crystal	method	remark	Ev(first layer) - Ev(second layer) [eV]
SrHf0.75Ti0.25O3/NaSbO3 on SrHf0.75Ti0.25O3(001)	an ML model of a dielectric-dependent hybrid+SOC	this method failed a lab check	0.20
LaAl0.5Sc0.5O3/NaTa0.25Sb0.75O3 on Ba0.5Pb0.5TiO3(001)	an ML model of a dielectric-dependent hybrid+SOC	this method failed a lab check	0.47
β-Al1.25In0.25Ga0.5O3/β-AlIn0.25Ga0.75O3 grown on β-Al0.25Ga1.75O3(−201)	an ML model of a dielectric-dependent hybrid+SOC	this method failed a lab check	-0.07
KNb0.75Sb0.25O3/Ca0.5Pb0.5Hf0.5Ge0.5O3 on BiGa0.75Sc0.25O3(001)	an ML model of a dielectric-dependent hybrid+SOC	this method failed a lab check	-1.43